Estimates, from a fitted model

Columns: ML-estimated bulk modulus [GPa]; ML-estimated θ_D [kelvins]
EuSnSb3F15, 26.6 219
Zn(BH4)2 (P42nm), 14.1 305
AlAsRh, 141 307
EuRuSi3, 102 337
CoMg2O4, 149 612
Ca2.99Mg0.01Fe1.96Al0.04Ge3O12, 145 601
ZnH2SeO5, 49.8 360
Cr7Te10, 43.1 203
V4Co2K, 78 311
Al4SiC2.4O1.6, 165 791
Tm0.92Gd0.08Zn, 69 249
Sc0.85Ni0.15BO3, 178 698
SrFeBiO4, 84 323
Ge0.95Si0.05Ti0.01Te, 36.0 213
Ni1.002N0.0584P0.9156Al0.024, 162 459
SrGdCl5, 37.7 231
Mg5Zn8 (I-43m), 60 347
TaC0.5784O0.3856, 296 440
CoSbCu, 123 325
Cs4BaBr6, 14.9 133
Sr2MgCu2(SbO4)2, 104 397
Pt(CN)2, 27.3 199
Ho2Ni2Sb3P2, 99 280
Zr3Ge, 112 283